Estimated by a model fitted to DFT

surrogate HSE06 run on corundum (aluminum(III) oxide), complex of In at the Al position and Zr at the Al position finished: association energy (neutral pair from neutral constituents, positive if bound) = 0.21 eV
ML-estimated HSE06 run on monoclinic zirconium(IV) oxide (P2_1/c, no. 14), complex of Ag at the Zr position and Ga at the Zr position finished: association energy (Fermi level at the host's own trapped hole's level, positive if bound) = 0.67 eV